Properties predicted by machine learning for possibly hypothetical materials

We ran ML-r2SCAN on a neutral missing Nb atom in MgNb₈O₁₄ (space group Pbam, #55) (μ_Nb at the Nb-rich limit) and found that its defect formation energy is 3.65 eV.